# Estimates from a network trained on simulations

ML-DFT-r2SCAN run on CdAl2O4 (R-3m) finished: ε_s = 7.4
ML-r2SCAN+U and HSE06 run on LaMnSeO6 (P-31c) finished: ε_s = 16.4
ML-DFT-r2SCAN run on Ca8YIn15O32 (R-3m) finished: ε_s = 10.1
ML-DFT-HSE06 run on LaBO3 (Pm-3m) finished: ε_s = 37.5
ML-DFT-r2SCAN run on SrThN2 (R-3m) finished: ε_s = 62.8
ML-DFT-r2SCAN run on TlPaOS2 (P4/mmm) finished: ε_s = 45.8
ML-r2SCAN and HSE06 run on Li3Mn2PaSe6 (C2/m) finished: ε_s = 22.1
ML-r2SCAN and r2SCAN+rVV10 run on Na(H3AsO4)(HTeO4) (P222) finished: ε_s = 6.8